Rough figures, taken from calculations and perturbed at random

According to approximate r2SCAN, F_int, q = +1 in hafnon, HfSiO4 has a diffusion barrier (along [1 0 0]) of 1.58 eV.
At the approximate DFT-HSE06 level, the complex formed by a substitutional vanadium impurity at the silicon site and a substitutional sulfur impurity at the carbon site in 4H-SiC shows an Eb (EF at the CBM, > 0 is attractive) of 1.46 eV.
At the approximate HSE06 level, a single N vacancy in the first coordination shell of the Si-on-B substitution in cubic BN (remark: v_N can rearrange into a lower defect) shows a binding energy (attraction positive) for Si_B(+1) + v_N(-1) → Si_B–v_N(0) of 4.24 eV.
At the approximate HSE06 level, a complex of substitutional Y on the Hf sublattice and Zr on the Hf site in monoclinic HfO2 (space group P21/c) shows a transition level for +1/0 relative to the VBM of 0.15 eV.
According to approximate HSE06, B at a site normally held by Si adjacent to interstitial Si in silicon has an association energy for B_Si(-1) + Si_i(0) → B_Si–Si_i(-1) of 0.25 eV.
At the approximate HSE06 level, beryllium at a carbon site beside arsenic replacing a carbon atom in diamond shows a binding energy (positive if they attract) (As_C(+1) + Be_C(0) → As_C–Be_C(+1)) of 2.14 eV.
According to approximate HSE06, Si at a site normally held by Ga adjacent to a vacancy on the Ga sublattice in β-Ga2O3 (remark: Si_Ga–v_Ga can rearrange into a lower defect; v_Ga can rearrange into a lower defect) has a neutral complex dissociation energy of 3.17 eV.
At the approximate HSE06 level, F substituting for N with one O atom in place of a host N atom as its nearest neighbour in wurtzite GaN shows a binding energy, neutral complex from neutral partners of 0.88 eV.
According to approximate HSE06, a single H interstitial paired with the C-on-As substitution at nearest-neighbour distance in zinc-blende GaAs has a Fermi-level-dependent binding energy at the valence band's top of 1.75 eV.
According to approximate HSE06, Zr_Y with a neighbouring V_Y in charge state -2 in Y2O3 (bixbyite) has a long-range migration barrier (in all three dimensions) of 3.26 eV.
At the approximate HSE06 level, Au(i) in charge state +1 in bulk 2H-WSe2 (remark: r2SCAN's barrier changed by -0.12 eV from the smaller supercell to the larger, so it may not be converged in the cell's size) shows a migration barrier (within the (0 0 1) plane) of 0 eV.
At the approximate HSE06 level, La on Sr's site next to a vacancy of O in antiferrodistortive SrTiO3 (remark: sensitive to the host's soft mode; the perfect host can distort, which the reference lacks) shows a binding energy (positive if they attract) (between neutral defects) of 0.24 eV.